Surrogate-model predictions

crystal  space group  case  method  remark  result
m-HfO$_2$  -  Fe$_{Hf}$–Na$_{Hf}$ pair  surrogate HSE  shallow levels aren't counted  transition level ε(+/0) measured from the VBM 0.55 eV
alpha-Al$_2$O$_3$  -  Be$_{Al}$–Hf$_{Al}$ pair  ML-estimated HSE  shallow levels aren't counted  transition level ε(0/-) measured from the VBM 7.21 eV
4H-SiC  P63mc  Cd on C's site next to Cl on C's site  surrogate HSE  shallow levels aren't counted  transition level ε(0/-) measured from the VBM 2.72 eV